Estimates, from a fitted model

# ML-estimated resistivity [μΩ cm]
Sc4RhPdAl2 = 45.9
ZrAu = 22.3
Na2InCu = 10.1
GdPd3Si = 77
CeCrSb3 = 120
LuOs3C2 = 120
P4/nmm YbCo2P2 = 59
Al(NiI)2 = 47.8
Lu0.1Zr0.9B2 = 11.4
Mg2Ir5ZnB2 = 15.1
Zr2GeC = 37.7
VCoSe = 391
HfGeCo = 139
Pd2Ge = 27.7
Ni2Y2Sb3 (No. 14) = 100
La0.02Y0.98Co5 = 43.3
PtIn = 18.2
ZrNiP (No. 62) = 135
LaAl0.9Si1.1 = 50
PrAl4CuGe2 = 51
TiSP = 137
VGaPd2 = 96
Cs0.5Rb0.5Ni2Se2 = 185
NdCrB4 = 99
Al3Co2Si2 = 46.5
GdYSi (No. 139) = 156
Sr0.22Ca0.78RuO3 = 239
EuSb2Pt2 = 64
LiScGe = 75
YRh2Pb = 22.7
AgPtP = 104
Fe3Ho2Si5 = 216